Machine-learning estimates, not calculations

Pm-3m ScPd3(111) on Fm-3m YP(100) / estimated r²SCAN+rVV10 / work of separation 2.07 J/m²